Estimated by a model fitted to DFT

When C_int^+4 in ZrSiO4 (zircon-type) is calculated with surrogate r2SCAN, the long-range migration barrier is 1.78 eV. When a nearest-neighbor pair of Ti substituting for Al and a Li atom occupying an Al site in α-Al2O3 (R-3c) is calculated with ML-estimated HSE06 (remark: shallow levels aren't counted), the (-1/-2) level measured from the valence band maximum is 5.17 eV. We ran ML-predicted HSE06 on a single Fe atom replacing Si adjacent to Cr at an interstitial site in low quartz (SiO2) and found that its binding energy (positive if they attract) (between neutral defects) is 4.49 eV. We ran ML-estimated HSE06 on an As atom occupying a Zr site paired with an extra, interstitial Cl atom in monoclinic ZrO2 and found that its binding energy (positive if they attract) (Fermi level at mid-gap) is 0.6 eV. We ran ML-predicted HSE06 on O at an interstitial site in the first coordination shell of the W-on-Hf substitution in hafnon, HfSiO4 and found that its binding energy at E_F = mid-gap is 1.91 eV. When Nb on Y's site next to Zn on Y's site in cubic Y2O3 (Ia-3) is calculated with estimated HSE06 (remark: shallow levels aren't counted), the transition level for -1/-3 relative to the VBM is 5.26 eV. We ran surrogate HSE06 on Sb on the Ge site beside a Ba_Ge substitution in rutile GeO2 and found that its neutral-state association energy is 2.97 eV. When Ca on Ga's site next to Si on Ga's site in β-Ga2O3 (C2/m) is calculated with surrogate HSE06, the binding energy (Fermi level at the host's own trapped hole's level) is 0.12 eV. We ran ML-r2SCAN on interstitial Pt diffusion in BN (F-43m) (zinc-blende, charge +1) and found that its long-range migration barrier is 1.52 eV. We ran surrogate HSE06 on Br at a site normally held by O with substitutional F on the O site as its nearest neighbour in bixbyite In2O3 and found that its binding energy, neutral complex from neutral partners is -0.21 eV. We ran surrogate HSE06 on the O-on-N substitution directly beside Ge occupying one Si site in sinoite (Si2N2O) (remark: shallow levels aren't counted) and found that its thermodynamic +1/-1 level above the valence band is 3.37 eV. When a nearest-neighbor pair of a Co_i interstitial and a Si_Ga substitution in crystalline InGaZnO4, with Ga and Zn ordered in rows is calculated with estimated HSE06, the association energy for Si_Ga(+1) + Co_i(+1) → Si_Ga–Co_i(+2) is -0.3 eV.